Estimates for ideal, clean interfaces

When LuIr2(110) [Fd-3m]/Ga2Se3(010) [Cc] is calculated with ML-estimated r2SCAN+rVV10 (remark: this method failed a lab check: work of separation), the ideal work of separation is 2.26 J m-2.
We ran ML-estimated r2SCAN+rVV10 on Zr(10-11) [P63/mmc]/CaIr2P2(0001) [P3221] (remark: this method failed a lab check: work of separation) and found that its ideal work of separation is 3.79 J m-2.
When HoTl(110) [Pm-3m]/FePt(001) [P4/mmm] is calculated with ML-estimated r2SCAN+rVV10, the ideal work of separation is 3.56 J m-2.
When Ca3SiO(110) [Pnma]/Pb3O4(110) [Pbam] is calculated with ML-estimated r2SCAN+rVV10, the ideal work of separation is 1.63 J m-2.
When NiAs(10-10) [P63/mmc]/HfS2(0001) [P-3m1] is calculated with ML-estimated r2SCAN+rVV10 (remark: this method failed a lab check: work of separation), the ideal work of separation is 0.28 J m-2.
We ran ML-estimated r2SCAN+rVV10 on I4/mcm Ir3Si(001) on P4/nmm ZrS(001) and found that its ideal work of separation is 3.57 J m-2.
We ran ML-estimated r2SCAN+rVV10 on Ni(111) [Fm-3m]/Y5Ge3(10-10) [P63/mcm] and found that its ideal work of separation is 3.48 J m-2.
We ran ML-estimated r2SCAN+rVV10 on YCu5(0001) [P6/mmm]/GeTe(111) [Fm-3m] (remark: this method failed a lab check: work of separation) and found that its ideal work of separation is 1.79 J m-2.
When R-3 Pd20Te7(01-12) on P6/mmm ThNi2(10-10) is calculated with ML-estimated r2SCAN+rVV10, the ideal work of separation is 3.16 J m-2.
When I4/mcm Hf2Ge(112) on P63/mmc Nd(0001) is calculated with ML-estimated r2SCAN+rVV10, the ideal work of separation is 2.63 J m-2.
We ran ML-estimated r2SCAN+rVV10 on P4/nmm SrHCl(001) on P63mc CdS(10-10) and found that its ideal work of separation is 0.35 J m-2.
We ran ML-estimated r2SCAN+rVV10 on Cd(0001) on Sn-ended SrSnO3(010) (orthorhombic perovskite structure) (remark: this method failed a lab check: a work of adhesion's change between two substrates) and found that its ideal work of separation is 1.06 J m-2.